Estimated by a model fitted to DFT

tetragonal zirconia, Cu interstitial migration, net charge 0 | estimated DFT (r2SCAN) | migration barrier: 1.42 eV
Al2O3 (space group R-3c), Mo migration by the interstitial mechanism, corundum, charge 0 | ML-DFT (r2SCAN) | migration barrier: 2.54 eV
4H-silicon carbide, N–vacancy pair moving on the Si sublattice, net charge 0 | estimated hybrid DFT (HSE06) | migration barrier: 7.06 eV
HfO2 (space group P21/c), In migration by the interstitial mechanism, monoclinic, charge +1 | ML-estimated DFT (r2SCAN) | migration barrier: 2.2 eV